Sc2GeAl (space group P4/mmm, #123) by ML-DFT-r2SCAN -> figure of merit ρ_0λ 15.3 ×10⁻¹⁶ Ω m²
TaTi3Bi7H6 (space group Imm2, #44) by ML-DFT-r2SCAN -> figure of merit ρ_0λ 31.0 ×10⁻¹⁶ Ω m²
Zn6Ni2Ag (space group P-31m, #162) by ML-DFT-r2SCAN -> figure of merit ρ_0λ 9.4 ×10⁻¹⁶ Ω m²
V3B2 (space group P4/mbm, #127) by ML-DFT-r2SCAN -> figure of merit ρ_0λ 13.9 ×10⁻¹⁶ Ω m²
Ca4GeZnN2 (space group Amm2, #38) by ML-DFT-r2SCAN -> figure of merit ρ_0λ 40.9 ×10⁻¹⁶ Ω m²
MgPd2Al3 (space group P6/mmm, #191) by ML-DFT-r2SCAN -> figure of merit ρ_0λ 16.8 ×10⁻¹⁶ Ω m²
CaRhGa4 (space group C2/m, #12) by ML-DFT-r2SCAN -> figure of merit ρ_0λ 18.6 ×10⁻¹⁶ Ω m²
Sr6AsP2Se3 (space group C2/m, #12) by ML-r2SCAN+rVV10 -> figure of merit ρ_0λ 51.7 ×10⁻¹⁶ Ω m²
K2AgTeS (space group P4/mcc, #124) by ML-r2SCAN+rVV10 -> figure of merit ρ_0λ 39.3 ×10⁻¹⁶ Ω m²
MnSe2Fe (space group P4/mmm, #123) by ML-DFT-r2SCAN -> figure of merit ρ_0λ 77 ×10⁻¹⁶ Ω m²
Sn10Sb2Te5As2Se (space group I4/mmm) by ML-r2SCAN+rVV10 -> figure of merit ρ_0λ 19.9 ×10⁻¹⁶ Ω m²
WFe5Pt6 (space group Cmmm, #65) by ML-DFT-r2SCAN -> figure of merit ρ_0λ 12.9 ×10⁻¹⁶ Ω m²
BaIn11Ta (space group C2/m, #12) by ML-DFT-r2SCAN -> figure of merit ρ_0λ 21.8 ×10⁻¹⁶ Ω m²
Ga6Ge5Sn (space group Immm, #71) by ML-DFT-r2SCAN -> figure of merit ρ_0λ 19.1 ×10⁻¹⁶ Ω m²
Sr4Li3S4 (space group I-4, #82) by ML-DFT-r2SCAN -> figure of merit ρ_0λ 75 ×10⁻¹⁶ Ω m²
La2Co3Ge5 (space group Ibam, #72) by ML-DFT-r2SCAN -> figure of merit ρ_0λ 25.8 ×10⁻¹⁶ Ω m²
Fe3Au2 (space group I4/mmm, #139) by ML-DFT-r2SCAN -> figure of merit ρ_0λ 10.1 ×10⁻¹⁶ Ω m²
La2Ru2PdSi (space group P4mm, #99) by ML-DFT-r2SCAN -> figure of merit ρ_0λ 30.1 ×10⁻¹⁶ Ω m²
NbPd2Cu6 (space group C2/m, #12) by ML-DFT-r2SCAN -> figure of merit ρ_0λ 15.9 ×10⁻¹⁶ Ω m²
Ca3PdN (space group Pnma, #62) by ML-DFT-r2SCAN -> figure of merit ρ_0λ 24.6 ×10⁻¹⁶ Ω m²
Hf2AlFe2Si3Rh2 (space group Cmmm, #65) by ML-DFT-r2SCAN -> figure of merit ρ_0λ 27.2 ×10⁻¹⁶ Ω m²
Ca2PdGa3 (space group I4/m, #87) by ML-DFT-r2SCAN -> figure of merit ρ_0λ 22.5 ×10⁻¹⁶ Ω m²
Ba2Zn2Sc3 (space group C2/m, #12) by ML-DFT-r2SCAN -> figure of merit ρ_0λ 35.6 ×10⁻¹⁶ Ω m²
Ba3Ge5 (space group R-3m, #166) by ML-DFT-r2SCAN -> figure of merit ρ_0λ 42.0 ×10⁻¹⁶ Ω m²
Ag4AsPd3Se8 (space group P212121, #19) by ML-DFT-r2SCAN -> figure of merit ρ_0λ 35.3 ×10⁻¹⁶ Ω m²
AgAu6Zn3 (space group P21/m, #11) by ML-DFT-r2SCAN -> figure of merit ρ_0λ 11.4 ×10⁻¹⁶ Ω m²
Fe3Co3Si2 (space group Pmn21, #31) by ML-DFT-r2SCAN -> figure of merit ρ_0λ 14.5 ×10⁻¹⁶ Ω m²
SrNi6Pd6 (space group Immm, #71) by ML-DFT-r2SCAN -> figure of merit ρ_0λ 14.3 ×10⁻¹⁶ Ω m²
Ca2Sc4Ni3Sn12Pt9 (space group P2/m) by ML-DFT-r2SCAN -> figure of merit ρ_0λ 22.1 ×10⁻¹⁶ Ω m²
Cu4Au4Mg3 (space group Immm, #71) by ML-DFT-r2SCAN -> figure of merit ρ_0λ 10.9 ×10⁻¹⁶ Ω m²
Sr5Al2Sn5 (space group C2/m) by ML-DFT-r2SCAN -> figure of merit ρ_0λ 39.9 ×10⁻¹⁶ Ω m²
Nb3Ag2Pt2 (space group Pmm2, #25) by ML-DFT-r2SCAN -> figure of merit ρ_0λ 13.1 ×10⁻¹⁶ Ω m²